Estimated by a model fitted to DFT

I4/mmm Sr4P2O(001)/Pnma Rb2ZnCl4(001) interface
functional: ML-r2SCAN+rVV10
ideal work of separation: 0.41 J m⁻²

Pm-3m ThRh3(110)/I-42d SiO2(100) interface
functional: ML-r2SCAN+rVV10
remark: this method failed a lab check: work of separation
ideal work of separation: 2.7 J m⁻²

I4/mcm Ba3TiS5(001)/Fm-3m PbS(100) interface
functional: ML-r2SCAN+rVV10
ideal work of separation: 0.64 J m⁻²

Fm-3m HoTe(100)/I-43d Cu15Si4(100) interface
functional: ML-r2SCAN+rVV10
ideal work of separation: 1.76 J m⁻²

P-3m1 SrMg2Sb2(0001)/R-3m RbTbSe2(10-14) interface
functional: ML-r2SCAN+rVV10
ideal work of separation: 0.67 J m⁻²

Pnma NiSi(001)/Fmmm Rb2P3(111) interface
functional: ML-r2SCAN+rVV10
remark: this method failed a lab check: work of separation
ideal work of separation: 1.07 J m⁻²

P42/nmc Nb4O5(100)/Pm-3m ZrRu(110) interface
functional: ML-r2SCAN+rVV10
ideal work of separation: 4.12 J m⁻²

P6/mmm CoSn(0001)/P3112 V6C5(0001) interface
functional: ML-r2SCAN+rVV10
ideal work of separation: 5.32 J m⁻²